Estimates for ideal, clean interfaces

We ran ML-predicted r2SCAN+rVV10 on P42/nmc ZrO2(101) on Pna21 ZnGeN2(100) and found that its W_sep is 1.9 J/m².
When the fcc Pd(110)/orthorhombic Rb₂P₃(111) interface is calculated with ML-predicted r2SCAN+rVV10 (remark: this method failed a lab check: work of separation), the W_sep is 2 J/m².
When the cubic LaS(100)/β-Mo₂N(001) interface is calculated with ML-predicted r2SCAN+rVV10, the W_sep is 1.9 J/m².
When the hexagonal Ti₂InN(0001)/rock-salt InTe(100) interface is calculated with ML-predicted r2SCAN+rVV10, the W_sep is 2.8 J/m².
When the fcc Co(100)/orthorhombic Rb₂ZnCl₄(001) interface is calculated with ML-predicted r2SCAN+rVV10 (remark: this method failed a lab check: work of separation), the W_sep is 0.5 J/m².
When the face-centered cubic Ag(100)/scheelite CaWO₄(001) interface is calculated with ML-predicted r2SCAN+rVV10 (remark: this method failed a lab check: work of separation), the W_sep is 0.5 J/m².
When the orthorhombic Ni₃B(001)/tetragonal Mo₅Si₃(100) interface is calculated with ML-predicted r2SCAN+rVV10, the W_sep is 5.1 J/m².
When Fm-3m Au(100) on P6/mmm ThIr5(11-21) is calculated with ML-predicted r2SCAN+rVV10, the W_sep is 3.2 J/m².
When Tl(0001) in contact with rock salt-structured VN(001) is calculated with ML-predicted r2SCAN+rVV10 (remark: this method has passed no lab check, and failed one on pairs that react), the W_sep is 0.9 J/m².
We ran ML-predicted r2SCAN+rVV10 on P4/nmm TaMoN(001) on Pm-3m TbHg(110) and found that its W_sep is 2.1 J/m².
When the hexagonal NbSe₂(0001)/cubic CdF₂(111) interface is calculated with ML-predicted r2SCAN+rVV10 (remark: this method failed a lab check: work of separation), the W_sep is 0.3 J/m².
When C2/m CoGe(001) on I4/mcm W2B(101) is calculated with ML-predicted r2SCAN+rVV10, the W_sep is 4.8 J/m².
We ran ML-predicted r2SCAN+rVV10 on P63/mmc Cr2AlC(0001) on Fm-3m Pd(100) and found that its W_sep is 5.4 J/m².
When the C40 TaGe₂(0001)/hexagonal Zr₅Al₃C(0001) interface is calculated with ML-predicted r2SCAN+rVV10, the W_sep is 3.5 J/m².
When Fm-3m TbAs(100) on Pm-3m BaSnO3(100) is calculated with ML-predicted r2SCAN+rVV10 (remark: this method failed a lab check: work of separation), the W_sep is 2.4 J/m².
We ran ML-predicted r2SCAN+rVV10 on P4/nmm CaHBr(001) on Cmc21 Y3GaO6(110) and found that its W_sep is 0.3 J/m².